Approximate values: calculated results with some random noise added.

Question: For Sb in place of Ge or Si at the interface of Si0.5Ge0.5 on Si(001) (1.69×10¹⁴ per cm²) (remark: the alloy is an ordered stand-in), what is the dopant energy difference (Si0.5Ge0.5 interior minus Si interior) in approximate DFT-HSE06? Answer: 0.0 eV.
For reference, the approximate r2SCAN+rVV10 with HSE06 band edges Schottky barrier Φ_p for Cmc21 WP2(111) on P3121 Te(10-10) (remark: this method failed a lab check: a barrier's change between two metals on one substrate) is 0.14 eV.
We consider substitutional C on Ge site 6 (1 Ti, 1 Ge and 2 Si neighbors) in plane 1 of the amorphous Ti0.50(Si,Ge)0.50/Si0.5Ge0.5 contact (wide sample 6), for which the approximate HSE06 + SOC change in n-type Schottky barrier height is -0.06 eV.
Density functional theory with approximate DFT-r2SCAN puts the metastable (-1/-2) level relative to the valence band maximum for the Cl_O–v_Zr complex in monoclinic ZrO2 (P2_1/c) (remark: Cl_O–v_Zr can rearrange into a lower defect) at 1.2 eV.
[approximate HSE06 + SOC] The band offset CBM(second layer) − CBM(first layer) for the interface of GaP0.3125Sb0.6875 with AlP0.375Sb0.625, strained to InP (001) is -0.10 eV.
The entry for the Mn–vacancy pair moving on the Mo sublattice in bcc Mo (Im-3m) records the approximate DFT-r2SCAN E_form(vacancy) as 3.06 eV.
If you need the band offset VBM(film) − VBM(substrate) for rhombohedral LaAlO3(01-12) on a rhombohedral Bi2Te3(0001) substrate, approximate r2SCAN+rVV10 with HSE06 band edges gives about -2.14 eV.
For reference, the approximate LDA (VASP, on a learned potential's structure, mesh ang: 32) per-defect segregation energy for a Σ3(111) grain boundary in Rh with P in hole 1 is -0.6 eV.
Evaluating the (-1/-3) level relative to the valence band maximum for the v_O–H_i complex in wurtzite BeO with approximate DFT-HSE06 gives about 8.25 eV.
Evaluating the interfacial segregation energy relative to bulk Si0.5Ge0.5 for the fluorine interstitial defect at the interface formed by Si0.5Ge0.5 on the (001) face of silicon (1.69×10¹⁴ per cm²) (remark: the alloy is an ordered stand-in) with approximate DFT-HSE06 gives about -0.12 eV.
For the In–vacancy pair moving on the Hf sublattice in polar orthorhombic HfO2 (Pca2_1, -5 charge state) (remark: The guest and the vacancy have formal charges of one sign, so they may repel, and be kept together only by the definition; The r2SCAN search in 96 sites also met a path whose top is at only about 2.2 eV), we find the approximate DFT-HSE06 highest transition state energy for dopant hopping to be about 2.42 eV.
The band offset VBM(bottom layer) − VBM(top layer) that approximate r2SCAN+rVV10 with HSE06 band edges assigns to a WTe2/Mo0.5W0.5Te2 heterobilayer (remark: this method failed a lab check: barrier for holes) is about -0.42 eV.
For reference, the approximate DFT-r2SCAN (-1/-3) level relative to the valence band maximum for the Al_Hf–Sr_Hf complex in ordered Hf0.5Zr0.5O2 (Pc, an ordered alloy) (remark: the host may rearrange around Al_Hf–Sr_Hf(-1)) is about 1.24 eV.
